Neural-network predictions for possibly hypothetical materials.

Formula	Functional	Remark	Young's modulus E [GPa]
amorphous Fe20Se6Te74	ML-r²SCAN+rVV10	a learned potential made the glass	22.0
La0.75W0.18B0.07 glass	ML-r²SCAN	a learned potential made the glass; the modulus is about 15% above a fully relaxed glass's	32.4
amorphous Mo56Pb44 oxide	ML-r²SCAN+rVV10	a learned potential made the glass	34.0
amorphous Te0.61As0.33S0.06	ML-r²SCAN+rVV10	a learned potential made the glass	19.1